Approximate values from a learned model for known or invented materials (not calculations).

glassy (Al2O3)0.242(MgO)0.46(SiO2)0.298; ML-r²SCAN (remark: a learned potential made the glass); estimated band gap including tail states: 4.0 eV
glassy Ti0.58Mg0.37La0.05O1.051N0.369; ML-HSE (remark: a learned potential made the glass); estimated band gap including tail states: 3.2 eV
glassy Ge32As11Sb9Te13Se35 (at.%); ML-HSE (remark: a learned potential made the glass); estimated gap without tail states: 1.6 eV
amorphous Ge21Sb23Si6Se50; ML-r2SCAN+D3 (remark: a learned potential made the glass); estimated gap without tail states: 1.4 eV
glassy Ga9Si24S67 (at.%); ML-HSE (remark: a learned potential made the glass); estimated gap without tail states: 3.4 eV
glassy Si0.63Al0.22Y0.15O1.531N0.189; ML-r²SCAN (remark: a learned potential made the glass); estimated band gap including tail states: 4.0 eV
amorphous Ge26Ga31Si8S35; ML-r2SCAN+D3 (remark: a learned potential made the glass); estimated gap without tail states: 1.7 eV
glassy Ga14Sc9Te77 (at.%); ML-HSE (remark: a learned potential made the glass); estimated gap without tail states: 1.4 eV
glassy (Al2O3)0.61(La2O3)0.295(SiO2)0.095; ML-HSE (remark: a learned potential made the glass); estimated band gap including tail states: 5.3 eV
glassy Y0.42Si0.26Sr0.21Al0.11O0.762N0.508; ML-HSE (remark: a learned potential made the glass); estimated band gap including tail states: 3.6 eV
glassy Ga19Ge21Te60 (at.%); ML-r2SCAN+D3 (remark: a learned potential made the glass); estimated gap without tail states: 1.1 eV
amorphous As40Sb13Te47; ML-HSE (remark: a learned potential made the glass); estimated gap without tail states: 1.3 eV
glassy Ga10Te69Se21 (at.%); ML-r2SCAN+D3 (remark: a learned potential made the glass); estimated gap without tail states: 0.9 eV
glassy (SiO2)0.835(Ta2O5)0.099(TiO2)0.066; ML-HSE (remark: a learned potential made the glass); estimated band gap including tail states: 5.3 eV
glassy Si0.86Ti0.14O1.43N0.38; ML-HSE (remark: a learned potential made the glass); estimated band gap including tail states: 3.3 eV
glassy Ta9As7Sb9Te57Se18 (at.%); ML-HSE (remark: a learned potential made the glass); estimated gap without tail states: 1.4 eV
glassy Si0.46Y0.44Sr0.1O0.929N0.5; ML-r²SCAN (remark: a learned potential made the glass); estimated band gap including tail states: 3.3 eV
amorphous Ge17Si15Se68; ML-HSE (remark: a learned potential made the glass); estimated gap without tail states: 2.5 eV
amorphous Ge35Ga21S44; ML-r2SCAN+D3 (remark: a learned potential made the glass); estimated gap without tail states: 1.6 eV
amorphous S23Se77; ML-HSE (remark: a learned potential made the glass); estimated gap without tail states: 2.4 eV
amorphous As30Se54S16; ML-r2SCAN+D3 (remark: a learned potential made the glass); estimated gap without tail states: 1.7 eV
glassy Si0.55Ta0.29Al0.11Y0.05O1.58N0.324; ML-HSE (remark: a learned potential made the glass); estimated band gap including tail states: 3.9 eV
amorphous La52Ta48 oxide; ML-r²SCAN (remark: a learned potential made the glass); estimated band gap including tail states: 4.0 eV
glassy Te36Se64 (at.%); ML-r2SCAN+D3 (remark: a learned potential made the glass); estimated gap without tail states: 1.1 eV